Machine-learning estimates, not calculations

Crystal & Symmetry & System & Functional & Remark & Result \\
\hline
2H-AlN & - & Mn on Al's site next to a vacancy of Al & surrogate HSE06 & shallow levels aren't counted & transition level above valence band (-2/-3) 3.04 eV \\
c-In2O3 & - & Zn at a site normally held by In paired with one P atom in place of a host O atom at nearest-neighbour distance & ML-predicted HSE06 & shallow levels aren't counted & E(+2/0) − E_VBM 2.31 eV \\
cubic BAs & F-43m & substitutional Ag on the B site as a nearest neighbour of Na at a site normally held by B & ML-estimated HSE06 & shallow levels aren't counted & transition level above valence band (+1/0) 0.22 eV \\
rhombohedral LaAlO3 & - & complex of N at an O site and Se replacing an O atom & surrogate HSE06 & shallow levels aren't counted & transition level above valence band (+1/0) 2.06 eV \\
zinc-blende GaP & - & complex of Ti occupying one Ga site and one Si atom in place of a host Ga atom at nearest-neighbour separation & surrogate HSE06 & shallow levels aren't counted & +2/+1 thermodynamic level (from VBM) 0.62 eV \\
β-Ga2O3 & - & first-neighbour pair formed by a single K interstitial and an empty Ga lattice site & ML-HSE06 & shallow levels aren't counted & transition level for -1/-2 relative to the VBM 1.83 eV \\
alpha-quartz SiO2 & P3221 & Ga on Si's site next to interstitial C & surrogate HSE06 & shallow levels aren't counted & -1/-3 level relative to the VBM 6.53 eV \\
diamond cubic Si & - & S on Si's site next to interstitial Ni & surrogate HSE06 & shallow levels aren't counted & ε(+1/0) above the valence band maximum 0.68 eV \\